However they are worded, all statements below give machine-learned estimates of the named method's results, not calculations or measurements. Some random noise has been added.

Within the surrogate DFT-r2SCAN approximation, the best-site segregation energy (interface minus semiconductor interior) for an interstitial Hf atom at the junction of FeGe (FeSi type) and Ge(110) (remark: an idealized interface) takes the value about -3.7 eV.
Evaluating the bulk-to-interface segregation energy for C occupying one Si site at the junction of Ni<sub>3</sub>Ge and Si(001) (remark: an idealized interface) with surrogate DFT-r2SCAN gives about -1.1 eV.
Note on interstitial Ni where VIr meets Si(111) (remark: an idealized interface): interfacial segregation energy with surrogate DFT-r2SCAN is -1.07 eV.
Surrogate DFT-r2SCAN interfacial dopant segregation energy for the Bi_Ge substitutional defect at the Ni<sub>2</sub>B/Ge(001) interface (remark: an idealized interface): about -1.8 eV.
The surrogate DFT-r2SCAN data give the dopant segregation energy (best interface site relative to the semiconductor interior, negative if the interface is preferred) for the Hf interstitial placed at the Mo-on-Ge(111) interface (remark: an idealized interface) as about -2.98 eV.
Next is the Nb (bcc)/Si(110) interface with one Fe atom in an interstitial position (remark: an idealized interface), where surrogate DFT-r2SCAN puts the energy of segregation (dopant at the optimal interface site minus dopant in the semiconductor) at -2.50 eV.
Applied to Dy<sub>0.9</sub>Si<sub>0.1</sub>O<sub>1.55</sub> on SiGe(001) with a single Ga atom replacing Si at the interface (remark: an idealized interface; a learned potential made the glass), surrogate DFT-r2SCAN gives the bulk-to-interface transfer energy (dopant energy at the best interface site minus that in the semiconductor) as 0.56 eV.
What does surrogate DFT-r2SCAN give for the energy of segregation (dopant at the optimal interface site minus dopant in the semiconductor) of the Co interstitial in the interfacial region of BaSi/Si(001) (remark: an idealized interface)? about -0.84 eV.
Evaluating the dopant segregation energy (best interface site relative to the semiconductor interior, negative if the interface is preferred) for the VSi<sub>2</sub> (CrSi2 type)/Ge(001) heterointerface hosting the Nb_i defect (remark: an idealized interface) with surrogate DFT-r2SCAN gives about -3.64 eV.
Estimated interfacial dopant segregation energy for an extra Cu atom between lattice sites at the junction of Er<sub>3</sub>Si<sub>5</sub> and Ge(001) (remark: an idealized interface) (surrogate DFT-r2SCAN): -1.98 eV.
Surrogate DFT-r2SCAN puts the bulk-to-interface segregation energy for an interstitial Co atom at the buried interface of ScIr<sub>2</sub> (relaxed from COD 2310175)-covered SiGe(110) (remark: an idealized interface) at -1.7 eV.
We consider one Ni atom in an interstitial position at the Tm<sub>0.9</sub>Zn<sub>0.1</sub>O<sub>1.45</sub>/Ge(001) interface (remark: an idealized interface; a learned potential made the glass), for which the surrogate DFT-r2SCAN segregation energy (energy change on moving the dopant from inside the semiconductor to its most stable interface site) is -1.9 eV.
The surrogate DFT-r2SCAN result for the interface segregation energy (referenced to the dopant inside the semiconductor, negative if the best interface site attracts it) of a substitutional In atom at the boundary between SiGe(110) and a film of Ni (remark: an idealized interface) is about -0.6 eV.
In surrogate DFT-r2SCAN, the minimum segregation energy (interface minus semiconductor interior, at the most favourable site) associated with the H interstitial at the junction of Mg and Si(111) (remark: an idealized interface) is -1.0 eV.
For a system consisting of interstitial H at the junction of Ca<sub>5</sub>Ge<sub>3</sub> and Si(110) (remark: an idealized interface), the surrogate DFT-r2SCAN segregation energy (best interface site versus semiconductor bulk, negative values favour pile-up) is -1.59 eV.
Surrogate DFT-r2SCAN predicts the dopant segregation energy for an interstitial Cu atom at the Sb/SiGe(110) interface (remark: an idealized interface) to be about -1.30 eV.
